Machine-learning estimates, not calculations

The S_Se-Cr_i pair in zinc-blende ZnSe was studied in ML-estimated HSE06, where its binding energy for all-neutral constituents equals 0.21 eV.

Within surrogate HSE06, a vacancy of O next to interstitial Mn in monoclinic HfO2 in P21/c is found to have a binding energy (positive if they attract) (between neutral defects) of 1.24 eV.

Within estimated HSE06, Be at a site normally held by Al and a single H interstitial on neighbouring sites in α-Al2O3 (remark: shallow levels aren't counted) is found to have a transition level for 0/-2 relative to the VBM of 6.25 eV.

Within ML-estimated HSE06, As_i in the -1 charge state in C in Fd-3m (diamond-cubic) is found to have a migration barrier of 4.53 eV.

The 1NN complex of one Ba atom in place of a host Si atom with one B atom in place of a host Si atom in sinoite (Si2N2O) was studied in surrogate HSE06, where its stabilization energy of the pair in B_Si(-1) + Ba_Si(-1) → B_Si–Ba_Si(-2) equals 0.51 eV.

Within surrogate HSE06, a complex of In occupying one B site and the Al-on-B substitution at nearest-neighbour separation in bulk hexagonal BN is found to have a pair binding energy at total charge +1 of 0.49 eV.

Interstitial vanadium diffusion in hexagonal WSe2 in P6_3/mmc, #194 (bulk 2H, singly positive) was studied in estimated r2SCAN, where its migration barrier equals 1.29 eV.

The 0 state of Se_Ge–V_Ge pair in germanium was studied in ML-r2SCAN, where its energy barrier for diffusion (excluding formation) equals 1.39 eV.

Within estimated HSE06, the B_Ga-O_P pair in zinc-blende GaP in F-43m is found to have an energy lowering upon pairing, B_Ga(0) + O_P(-1) → B_Ga–O_P(-1) of 0.49 eV.

Lu in place of one C atom beside C at a Si site in 4H-SiC in P63mc was studied in ML-estimated HSE06 (remark: shallow levels aren't counted), where its transition level above valence band (+2/+1) equals 0.88 eV.

Within surrogate HSE06, the Zr monovacancy as a nearest neighbour of Re occupying one Zr site in monoclinic ZrO2 is found to have a binding energy for E_F pinned at the host's own trapped hole's level of 0.06 eV.

Within estimated HSE06, As on Ga's site next to S on N's site in wurtzite GaN is found to have a binding energy (Fermi level at mid-gap) of -1.26 eV.

The Al_Mo-Cl_S complex in bulk 2H-MoS2 was studied in ML-predicted HSE06, where its complex binding energy for total charge -1 equals 1.52 eV.

Interstitially diffusing Ti [+3] in bixbyite In2O3 was studied in surrogate HSE06, where its migration enthalpy equals 1.46 eV.

Within surrogate HSE06, the Li_Ga-S_As complex in zinc-blende GaAs in F-43m (remark: shallow levels aren't counted) is found to have a location of ε(0/-1) above the valence band edge of 0.04 eV.

Mg on La's site next to Y on La's site in A-type La2O3 was studied in ML-predicted HSE06, where its neutral-state association energy equals 0.14 eV.

The +1 state of Ta_i in AlN (wurtzite) was studied in ML-predicted r2SCAN, where its rate-limiting migration barrier equals 1.83 eV.

A vacancy of P next to interstitial N in zinc-blende InP was studied in ML-HSE06, where its binding energy (positive if they attract) (between neutral defects) equals 2.43 eV.

Within ML-estimated HSE06, a nearest-neighbor pair of tin in place of one tungsten atom and chlorine substituting for sulfur in tungstenite (WS2) in P63/mmc is found to have a binding energy of the 0 complex of 0.92 eV.

Within surrogate r2SCAN, interstitial arsenic diffusion in HfSiO4 in I41/amd (zircon-type, charge +5) is found to have a diffusion barrier of 1.73 eV.

Within surrogate HSE06, the Br_As-Sn_In complex in In0.5Ga0.5As, with In and Ga in alternate (001) planes (the real alloy is mostly random) is found to have a binding energy for all-neutral constituents of -0.23 eV.

Within ML-estimated HSE06, a complex of substitutional Al on the Si sublattice and a vacant Si site in diamond cubic Si is found to have a binding energy (positive if they attract) (Al_Si(-1) + v_Si(0) → Al_Si–v_Si(-1)) of 1.2 eV.

W on Y's site next to interstitial vanadium (V, which isn't a vacancy) in cubic Y2O3 in Ia-3 was studied in ML-estimated HSE (remark: shallow levels aren't counted), where its E(+6/+5) - E_VBM equals 1.48 eV.

Within ML-estimated HSE06, substitutional Zn on the Si site adjacent to Sn occupying one Si site in β-Si3N4 is found to have a binding energy with the Fermi level at mid-gap of -0.04 eV.

A complex of C on the Sn sublattice and an interstitial F atom at nearest-neighbour separation in rutile SnO2 in P42/mnm was studied in surrogate HSE06 (remark: shallow levels aren't counted), where its transition level below conduction band (0/-1) equals 1.19 eV.

Within ML-estimated r2SCAN, interstitially diffusing Cl, q = +1 in rock-salt MgO is found to have a migration energy of 1.29 eV.

Ti on Zr's site next to interstitial vanadium (V, which isn't a vacancy) in ZrSiO4 in I41/amd was studied in ML-predicted hybrid DFT (HSE06), where its binding energy (positive if they attract) (between neutral defects) equals 2.39 eV.

Interstitially diffusing Hf with charge +2 in ZnS (zinc-blende) was studied in estimated r2SCAN, where its migration energy equals 1.41 eV.

Within ML-estimated r2SCAN, interstitial Co carrying total charge +2 in Y3Al5O12 in Ia-3d (garnet) is found to have a rate-limiting migration barrier of 0.6 eV.

Se on O's site next to Ti on Ge's site in tetragonal GeO2 was studied in ML-estimated HSE06 (remark: shallow levels aren't counted), where its E(+1/0) − E_VBM equals 1.07 eV.

Within ML-predicted HSE06, a nearest-neighbor pair of Zn in place of one Cu atom and substitutional Ca on the Cu sublattice in Cu2O in Pn-3m is found to have a binding energy associated with Ca_Cu(+1) + Zn_Cu(-1) → Ca_Cu–Zn_Cu(0) of 0.85 eV.

Interstitial Cr in the +2 charge state in rhombohedral YOF was studied in ML-predicted r2SCAN, where its rate-limiting migration barrier equals 2.05 eV.